Estimated by a model fitted to DFT

{"formula": "monoclinic HfO2", "case": "Mn–Lu complex (Mn_{i}–Lu_{Hf})", "xc": "estimated HSE06 hybrid DFT", "E_b (Fermi level at the conduction band minimum, energy cost of separating the pair) [eV]": -0.08}
{"formula": "GaN", "case": "Fe–In complex (Fe_{i}–In_{Ga})", "xc": "ML-estimated HSE06 hybrid DFT", "remark": "shallow levels aren't counted", "(3+/2+) level relative to the valence band maximum [eV]": 0.13}
{"formula": "rhombohedral perovskite LaAlO3", "case": "Sn–Si complex (SnLa–SiAl)", "xc": "ML-estimated HSE06 hybrid DFT", "E_b (Fermi level at the valence band maximum, energy cost of separating the pair) [eV]": 0.02}
{"formula": "low quartz (SiO2)", "case": "Li–Zn complex (Li_{i}–Zn_{Si})", "xc": "estimated HSE06 hybrid DFT", "E_b (Fermi level in the middle of the gap, energy cost of separating the pair) [eV]": 2.82}
{"formula": "m-ZrO2", "case": "Si–Hf complex (SiO–HfZr)", "xc": "ML-predicted HSE06 hybrid DFT", "remark": "shallow levels aren't counted", "(-/2-) level's depth below the conduction band minimum [eV]": 1.9}
{"formula": "wurtzite BeO", "case": "vacancy–C complex (VO–CO)", "xc": "surrogate HSE06 hybrid DFT", "remark": "shallow levels aren't counted", "(4+/3+) level relative to the valence band maximum [eV]": 1.33}
{"formula": "α-Al2O3", "case": "Li–In complex (LiAl–InAl)", "xc": "ML-predicted HSE06 hybrid DFT", "E_b (In_{Al}^× + Li_{Al}^•• -> (In_{Al}–Li_{Al})^••, energy cost of separating the pair) [eV]": 0.14}
{"formula": "wurtzite AlN", "sg": "P63mc", "case": "interstitial H next to interstitial N", "xc": "ML-predicted HSE06 hybrid DFT", "E_b (Fermi level at the conduction band minimum, energy cost of separating the pair) [eV]": -0.71}
{"formula": "diamond cubic Si", "sg": "Fd-3m", "case": "interstitial Fe next to interstitial H", "xc": "ML-HSE06 hybrid DFT", "remark": "shallow levels aren't counted", "(+/0) level relative to the valence band maximum [eV]": 0.05}
{"formula": "4H-SiC", "sg": "P63mc", "case": "interstitial Cr next to interstitial K", "xc": "ML-estimated HSE06 hybrid DFT", "remark": "shallow levels aren't counted", "(2+/+) level relative to the valence band maximum [eV]": 1.82}
{"formula": "zinc-blende SiGe", "case": "Sb–Ag complex (SbSi–AgSi), ordered mixed crystal", "xc": "ML-predicted HSE06 hybrid DFT", "remark": "shallow levels aren't counted", "(0/-) level relative to the valence band maximum [eV]": 0.56}
{"formula": "GaAs", "case": "C–Be complex (CGa–BeGa)", "xc": "surrogate HSE06 hybrid DFT", "E_b (Be_{Ga}′ + C_{Ga}^• -> (Be_{Ga}–C_{Ga})^×, energy cost of separating the pair) [eV]": 0.25}
{"formula": "ordered ferroelectric HfZrO4", "case": "Cr_{i} migration, charge state +1", "xc": "estimated r2SCAN meta-GGA", "migration barrier [eV]": 2.26}
{"formula": "Ge", "case": "I_{i} migration, charge state -1", "xc": "surrogate r2SCAN meta-GGA", "migration barrier [eV]": 1.32}
{"formula": "CdTe", "case": "Co–Cl complex (Co_{i}–Cl_{i})", "xc": "ML-predicted HSE06 hybrid DFT", "E_b (Cl_{i}′ + Co_{i}^• -> (Cl_{i}–Co_{i})^×, energy cost of separating the pair) [eV]": 0.56}
{"formula": "bixbyite In2O3", "sg": "Ia-3", "case": "vanadium interstitial defect neighboring a W substitutional on In", "xc": "ML-HSE06 hybrid DFT", "E_b (W_{In}^••• + vanadium_{i}^••• -> (W_{In}–vanadium_{i})^••••••, energy cost of separating the pair) [eV]": -2.64}
{"formula": "monoclinic InGaZnO4", "sg": "P2/m", "case": "vacancy–Zn complex (VZn–ZnGa), ordered mixed crystal", "xc": "estimated HSE06 hybrid DFT", "E_b (Zn_{Ga}′ + v_{Zn}′ -> (Zn_{Ga}–v_{Zn})′′, energy cost of separating the pair) [eV]": -0.14}
{"formula": "β-Si3N4", "case": "C_{i} migration, charge state 0", "xc": "estimated HSE06 hybrid DFT", "migration barrier [eV]": 1.17}
{"formula": "C", "sg": "Fd-3m", "case": "As on C's site next to Pt on C's site", "xc": "ML-estimated HSE06 hybrid DFT", "E_b (As_{C}^• + Pt_{C}′′ -> (As_{C}–Pt_{C})′, energy cost of separating the pair) [eV]": 3.33}
{"formula": "InP", "case": "Si–Mg complex (SiP–MgIn)", "xc": "ML-HSE06 hybrid DFT", "E_b (Mg_{In}′ + Si_{P}′ + 2 h⁺ -> (Mg_{In}–Si_{P})^×, energy cost of separating the pair) [eV]": 0.09}
{"formula": "MgO", "sg": "Fm-3m", "case": "In on Mg's site next to a vacancy of Mg", "xc": "ML-predicted HSE06 hybrid DFT", "remark": "shallow levels aren't counted", "(+/0) level's depth below the conduction band minimum [eV]": 6.15}
{"formula": "tetragonal ZrSiO4", "sg": "I41/amd", "case": "Zr–C complex (Zr_{i}–C_{Zr})", "xc": "ML-HSE06 hybrid DFT", "E_b (C_{Zr}^× + Zr_{i}^•• -> (C_{Zr}–Zr_{i})^••, energy cost of separating the pair) [eV]": 4.25}
{"formula": "TiO2", "sg": "I41/amd", "case": "F migration by the interstitial mechanism, anatase, charge -1", "xc": "ML-HSE06 hybrid DFT", "migration barrier [eV]": 0.5}